Surrogate-model predictions

Q: What does ML-HSE06 hybrid DFT give for the beryllium–hydrogen complex (Be_i–H_i) in zincblende SiGe in #216 (ordered alloy phase)?
A: The binding energy (positive if they attract) (between neutral defects) is 1.18 eV.

Task: estimate the estimated HSE06 hybrid DFT result for the vacancy–nitrogen complex (v_Cu–N_i) in cuprite (Cu2O) (remark: shallow levels aren't counted).
Answer: transition level above valence band (+2/+1) 0.38 eV

Q: What does ML-predicted HSE06 hybrid DFT give for Lu on Hf's site next to interstitial Mn in monoclinic HfO2 in P21/c (remark: shallow levels aren't counted)?
A: The transition level above valence band (+4/+3) is 0.89 eV.

Task: estimate the ML-predicted HSE06 hybrid DFT result for the lutetium–vacancy complex (Lu_Hf–v_Hf) in monoclinic ZrHfO4 in #7 (ordered alloy phase) (remark: shallow levels aren't counted).
Answer: transition level above valence band (0/-1) 1.07 eV

Task: estimate the ML-HSE06 hybrid DFT result for As on O's site next to Si on Ga's site in β-Ga2O3 in C2/m.
Answer: binding energy (positive if they attract) (between neutral defects) 1.99 eV

Q: What does ML-HSE06 hybrid DFT give for the carbon–fluorine complex (C_O–F_O) in rutile GeO2?
A: The binding energy (positive if they attract) (C_O(+6) + F_O(+1) → C_O–F_O(+7)) is -1.61 eV.

Q: What does estimated HSE06 hybrid DFT give for the sodium–phosphorus complex (Na_Al–P_Al) in wurtzite AlN in #186 (remark: shallow levels aren't counted)?
A: The transition level below conduction band (+1/0) is 4.67 eV.

Q: What does estimated HSE06 hybrid DFT give for the sodium–zinc complex (Na_Sn–Zn_Sn) in rutile SnO2 in #136 (remark: shallow levels aren't counted)?
A: The transition level above valence band (+1/0) is 0.49 eV.